{"compound": "monoclinic Fe7 Ge4 Ni1 O16", "space_group": "P21/m", "system": "neutral O vacancy (VO), O-rich regime", "method": "ML-r²SCAN", "defect formation enthalpy ΔHf [eV]": 3.41}